ML estimates for real and hypothetical materials (not first-principles results)

We ran ML-r2SCAN+rVV10 with HSE06 band edges on HfSe2 monolayer in contact with TaC(100) (remark: this method failed a lab check) and found that its electron Schottky barrier is 0.2 eV.
We ran ML-r2SCAN+rVV10 on PtTe2 monolayer in contact with VSe2 and found that its unrelaxed W_sep is 0.3 J/m^2.